- amorphous Ge25P37Se17S21: ML-r2SCAN with HSE06's shift (remark: a learned potential made the glass; this method failed a lab check) predicted Tauc optical gap 1.38 eV
- amorphous Ni64Zr21Ta15 oxide: ML-r²SCAN (remark: a learned potential made the glass) static k value 17.0
- NaxAg1−xSbO3 (x = 0.5)/LaGaO3 on Sr0.5Pb0.5TiO3(001): an ML model of a dielectric-dependent hybrid + spin-orbit coupling (remark: this method failed a lab check) conduction-band offset (second layer minus the first layer) 3.61 eV
- K(110) bonded to rock salt-type VC(001): ML-r2SCAN+rVV10 (remark: this method failed a lab check) interfacial cleavage energy 0.85 J/m²
- CaSc4O6(100) surface (#12): ML-r²SCAN surface energy 1.00 J/m²
- SiO2 (#154), Sb_Si center: ML-r²SCAN (remark: further charges may be stable) (0/-) level relative to the valence band maximum 4.37 eV
- BaV2TeO8 (#14), H_i center: ML-r2SCAN with HSE06 band edges (remark: further charges may be stable) (+/0) level relative to the valence band maximum 1.95 eV
- Si1−xSnx (x = 0.125)/Si1−xGex (x = 0.3125) on Ge(110): ML-HSE06 + spin-orbit coupling (remark: this method failed a lab check) valence-band offset (first layer minus the second layer) -0.01 eV